# Surrogate-model predictions (not calculations)

Calculations on a potassium dopant on a barium site in Ba4In2Se5Te2 (P4/mbm) with an ML model of the study of a defect (r²SCAN+rVV10, against HSE06's band edges) (remark: further charges may be stable) yield a ΔH_f of the defect at E_F = E_VBM + E_g/2 in its most favorable growth limit of -0.2 eV. With ML-r²SCAN with HSE06 band edges, we obtain for an interstitial gold atom in BeS5Zn4 (R3m) (defect formation energy minimized over growth conditions) (remark: further charges may be stable) a defect formation energy with E_F halfway between the VBM and CBM of 2.5 eV. Calculations on interstitial oxygen in AcCu2O2 (I4_1/amd) (defect formation energy minimized over growth conditions) with ML-r²SCAN with HSE06 band edges (remark: further charges may be stable) yield a defect formation energy with E_F halfway between the VBM and CBM of 0.7 eV. Calculations on a vacant tellurium site in BaLaSbTe (P2/m) (defect formation energy minimized over growth conditions) with ML-r²SCAN+rVV10 with HSE06 band edges (remark: further charges may be stable) yield a defect formation energy with E_F halfway between the VBM and CBM of 0.3 eV. Calculations on a phosphorus dopant on a sulfur site in InLuS2 (R-3m) (defect formation energy minimized over growth conditions) with ML-r²SCAN+rVV10 with HSE06 band edges (remark: further charges may be stable) yield a defect formation energy with E_F halfway between the VBM and CBM of 0.4 eV. Calculations on an interstitial iron atom in As2S2Se (P2_1/c) (defect formation energy minimized over growth conditions) with ML-r²SCAN+rVV10 with HSE06 band edges (remark: further charges may be stable) yield a defect formation energy with E_F halfway between the VBM and CBM of 1.8 eV. Calculations on a tantalum dopant on a copper site in copper vanadium telluride (Cu3VTe4) (P-43m) (defect formation energy minimized over growth conditions) with ML-r²SCAN+rVV10 with HSE06 band edges (remark: further charges may be stable) yield a defect formation energy with E_F halfway between the VBM and CBM of 2.1 eV. With ML-r²SCAN with HSE06 band edges, we obtain for interstitial oxygen in O15Y2Zr6 (Amm2) (defect formation energy minimized over growth conditions) (remark: further charges may be stable) a defect formation energy with E_F halfway between the VBM and CBM of 0.4 eV. With ML-r²SCAN with HSE06 band edges, we obtain for a fluorine dopant on a sulfur site in strontium thioaluminate (SrAl2S4) (Fddd) (defect formation energy minimized over growth conditions) (remark: further charges may be stable) a defect formation energy with E_F halfway between the VBM and CBM of 1.1 eV. With ML-r²SCAN+rVV10 with HSE06 band edges, we obtain for a copper-on-lutetium antisite in As2CuLuMg (Cc) (defect formation energy minimized over growth conditions) (remark: further charges may be stable) a defect formation energy with E_F halfway between the VBM and CBM of 0.9 eV. With ML-r²SCAN with HSE06 band edges, we obtain for interstitial N in LiCaN (P21/c) (in the growth that favours it most) (remark: further charges may be stable) a defect formation energy with E_F halfway between the VBM and CBM of 1.9 eV. Calculations on Cd on Zn's site in ZnO (F-43m) (in the growth that favours it most) with ML-r²SCAN with HSE06 band edges (remark: further charges may be stable) yield a defect formation energy with E_F halfway between the VBM and CBM of 0.8 eV. Calculations on interstitial oxygen in bismuth oxyfluoride (BiOF) (R-3m) (defect formation energy minimized over growth conditions) with ML-r²SCAN with HSE06 band edges (remark: further charges may be stable) yield a defect formation energy with E_F halfway between the VBM and CBM of 1.2 eV. Calculations on an interstitial hydrogen atom in Ca2SrTe3 (R3) with an ML model of the study of a defect (r²SCAN+rVV10, against HSE06's band edges) (remark: further charges may be stable) yield a ΔH_f of the defect at E_F = E_VBM + E_g/2 in its most favorable growth limit of 1.9 eV. Calculations on S vacancy in GeS2 (P3221) (in the growth that favours it most) with ML-r²SCAN with HSE06 band edges (remark: further charges may be stable) yield a defect formation energy with E_F halfway between the VBM and CBM of 0.9 eV. Calculations on a carbon dopant on a tellurium site in CaO6TeTi (Pm) with an ML model of the study of a defect (r²SCAN, against HSE06's band edges, with one trapped carrier's self-interaction removed) (remark: further charges may be stable) yield a ΔH_f of the defect at E_F = E_VBM + E_g/2 in its most favorable growth limit of 4.2 eV. Calculations on a vacant selenium site in H2Se2TeTh2 (R-3m) (defect formation energy minimized over growth conditions) with ML-r²SCAN+rVV10 with HSE06 band edges (remark: further charges may be stable) yield a defect formation energy with E_F halfway between the VBM and CBM of 1.6 eV. Calculations on a titanium dopant on an yttrium site in O7TaY3 (C222_1) with an ML model of the study of a defect (r²SCAN, against HSE06's band edges) (remark: further charges may be stable) yield a ΔH_f of the defect at E_F = E_VBM + E_g/2 in its most favorable growth limit of 0.1 eV. With ML-r²SCAN+rVV10 with HSE06 band edges, we obtain for a hydrogen dopant on a tellurium site in TaTe4Tl3 (I-43m) (defect formation energy minimized over growth conditions) (remark: further charges may be stable) a defect formation energy with E_F halfway between the VBM and CBM of 2.0 eV. With ML-r²SCAN with HSE06 band edges, we obtain for a vacant thallium site in AsS4Tl3 (I-42m) (defect formation energy minimized over growth conditions) (remark: further charges may be stable) a defect formation energy with E_F halfway between the VBM and CBM of 0.0 eV. With an ML model of the study of a defect (r²SCAN, against HSE06's band edges), we obtain for an interstitial iron atom in Bi10Mo3O24 (C2) (remark: further charges may be stable) a ΔH_f of the defect at E_F = E_VBM + E_g/2 in its most favorable growth limit of 1.1 eV. Calculations on interstitial radium in O3RaSe (P2_1/m) (defect formation energy minimized over growth conditions) with ML-r²SCAN with HSE06 band edges (remark: further charges may be stable) yield a defect formation energy with E_F halfway between the VBM and CBM of 4.2 eV. With an ML model of the study of a defect (r²SCAN+rVV10, against HSE06's band edges, with one trapped carrier's self-interaction removed), we obtain for an interstitial hydrogen atom in As4In2SnZn (I-42m) (remark: further charges may be stable) a ΔH_f of the defect at E_F = E_VBM + E_g/2 in its most favorable growth limit of 1.4 eV. With ML-r²SCAN with HSE06 band edges, we obtain for a lanthanum dopant on a mercury site in Cu2HgIn2S5 (Cm) (defect formation energy minimized over growth conditions) (remark: further charges may be stable) a defect formation energy with E_F halfway between the VBM and CBM of 1.4 eV.